formula & symmetry & method & remark & result \\
\hline
Ag2 Ba4 S7 & P2₁/c & ML-r2SCAN & - & low-frequency dielectric constant 14.4 \\
Bi2 Ge2 Sn2 Ti3 V3 & Pmm2 & ML-r2SCAN & - & estimated E_gap 0.00 eV \\
Fe1 Mn2 Na1 O4 & Pmn2₁ & ML-r²SCAN+U and HSE06 & - & low-frequency dielectric constant 8.4 \\
La3 O6 V1 & Cmc2₁ & ML-r2SCAN & - & estimated E_gap 0.85 eV \\
bilayer MoMnTeO₆ & - & ML-r²SCAN+rVV10 & this method failed a lab check & work of adhesion (W_ad) 0.541 J m⁻² \\
BeTe (110)–ErAs interface & - & ML-r2SCAN & - & interface energy 0.11 J m⁻² \\
In₀.₁₂₅Al₀.₅Ga₀.₃₇₅As/Sn heterojunction, strained to Ge (001) & - & ML-HSE06 + spin-orbit coupling & this method failed a lab check & conduction band offset (Sn relative to In₀.₁₂₅Al₀.₅Ga₀.₃₇₅As) -0.25 eV \\
La0.5Bi0.5Ga0.25Sc0.75O3/NaTa0.5Sb0.5O3 on SrTiO3(001) & - & an ML model of a dielectric-dependent hybrid + spin-orbit coupling & this method failed a lab check & valence band offset (La₀.₅Bi₀.₅Ga₀.₂₅Sc₀.₇₅O₃ relative to NaTa₀.₅Sb₀.₅O₃) 1.44 eV \\